# Properties predicted by machine learning for real and hypothetical materials

Calculations on a substitutional W impurity at the Ta site in tetragonal Ta4Pt5Sn4Ge [#82] (in the growth that favours it most) with ML-r2SCAN with HSE06 band edges (remark: further charges may be stable) yield a formation energy with Fermi level at valence band top (charge +1) of 0.5 eV.

With ML-r2SCAN with HSE06 band edges, we obtain for antisite Ge on the P sublattice in hexagonal Ba5Sr15Ge8P24 [#187] (in the growth that favours it most) (remark: further charges may be stable) a formation energy with Fermi level at valence band top (charge +1) of 0.7 eV.

Calculations on a Ba-site vacancy in trigonal Ba3In6S8O4 [#150] (in the growth that favours it most) with ML-r2SCAN+rVV10 with HSE06 band edges (remark: further charges may be stable) yield a formation energy with Fermi level at valence band top (charge +1) of 3.0 eV.

Calculations on antisite Ga on the Ag sublattice in monoclinic AgGaS2 (silver thiogallate) [#15] (in the growth that favours it most) with ML-r2SCAN with HSE06 band edges (remark: further charges may be stable) yield a formation energy with Fermi level at valence band top (charge +1) of 0.4 eV.

Calculations on F on O's site in Sr3Ga2O6 [I4/mmm] (in the growth that favours it most) with ML-r2SCAN with HSE06 band edges (remark: further charges may be stable) yield a formation energy with Fermi level at valence band top (charge +1) of -1.6 eV.

Calculations on a substitutional Mg impurity at the Cu site in hexagonal Y3CuGeSe7 [#173] (in the growth that favours it most) with ML-r2SCAN with HSE06 band edges (remark: further charges may be stable) yield a formation energy with Fermi level at valence band top (charge +1) of -0.2 eV.

Calculations on interstitial Al in Ba5Al2Se8 [Cmce] (in the growth that favours it most) with ML-r2SCAN with HSE06 band edges (remark: further charges may be stable) yield a formation energy with Fermi level at valence band top (charge +1) of 0.6 eV.

With ML-r2SCAN with HSE06 band edges, we obtain for a substitutional Sn impurity at the Al site in tetragonal Al2CS [#115] (in the growth that favours it most) (remark: further charges may be stable) a formation energy with Fermi level at valence band top (charge +1) of 0.1 eV.

Calculations on P on Si's site in Si2Te3S [Cm] (in the growth that favours it most) with ML-r2SCAN+rVV10 with HSE06 band edges (remark: further charges may be stable) yield a formation energy with Fermi level at valence band top (charge +1) of 0.3 eV.

Calculations on F on S's site in CuAlGeS4 [I-4] (in the growth that favours it most) with ML-r2SCAN with HSE06 band edges (remark: further charges may be stable) yield a formation energy with Fermi level at valence band top (charge +1) of 0.7 eV.

With ML-r2SCAN+rVV10 with HSE06 band edges, we obtain for Te on As's site in SiAs [C2/m] (in the growth that favours it most) (remark: further charges may be stable) a formation energy with Fermi level at valence band top (charge +1) of 0.1 eV.

Calculations on a substitutional Si impurity at the S site in orthorhombic AgCu2PS4 [#31] (in the growth that favours it most) with ML-r2SCAN with HSE06 band edges (remark: further charges may be stable) yield a formation energy with Fermi level at valence band top (charge +1) of 3.0 eV.